Within ML-r²SCAN+U and HSE06, La3Te3OsO3 (R3) is found to have a static dielectric constant ε0 of 23.3. Within ML-r²SCAN+U and HSE06, KRb3Co2O4 (P21/c) is found to have a static dielectric constant ε0 of 9.5. Within ML-r²SCAN, with HSE06's ε∞, IrGe7O16 (C2) is found to have a static dielectric constant ε0 of 6.18. AgRuF6 (C2) was studied in ML-DFT (r2SCAN), where its static dielectric constant ε0 equals 6.8.